Estimated by a model fitted to DFT

According to estimated hybrid DFT (HSE06), the O_Ge–In_Ge center in rutile germanium dioxide [P42/mnm] (remark: shallow levels aren't counted) has a transition level above valence band (-1/-2) of 3.64 eV.
At the estimated hybrid DFT (HSE06) level, migration of the Br interstitial in diamond-cubic germanium (-1 charge state) shows a migration barrier of 1.24 eV.
According to surrogate hybrid DFT (HSE06), the Cr_i–Mg_Ti center in anatase (titanium dioxide) (remark: shallow levels aren't counted) has a transition level above valence band (+2/+1) of 1.81 eV.
At the estimated hybrid DFT (HSE06) level, the Va_As–Mo_Ga center in zinc blende gallium arsenide (remark: shallow levels aren't counted) shows a transition level above valence band (+1/0) of 0.52 eV.
According to ML-predicted hybrid DFT (HSE06), the K_La–F_O center in hexagonal lanthanum oxide (remark: shallow levels aren't counted) has a transition level above valence band (+1/-1) of 0.99 eV.
According to ML-predicted hybrid DFT (HSE06), the Y_Ga–C_N center in alpha-gallium nitride (remark: shallow levels aren't counted) has a transition level above valence band (+5/+3) of 0.03 eV.
At the ML-hybrid DFT (HSE06) level, the Ni_i–As_Si center in zircon (ZrSiO4) shows a binding energy (positive if they attract) (As_Si(-1) + Ni_i(-1) + e⁻ → As_Si–Ni_i(-3)) of 1.16 eV.
At the ML-hybrid DFT (HSE06) level, interstitial Fe next to interstitial Li in 2H-MoS2 [P63/mmc] (remark: shallow levels aren't counted) shows a transition level above valence band (+3/+2) of 0.08 eV.